ML-r2SCAN and HSE06 predicts that Cs₄O₁₁SbSc₃Sn (Cmcm) has a static dielectric constant of 13.

ML-r2SCAN+rVV10 with HSE06 band edges gives rhombohedral Pt₂Te₃ (0001)/orthorhombic Ba₂ZnSb₂ (110) (remark: this method failed a lab check) an electron barrier of 0.6 eV.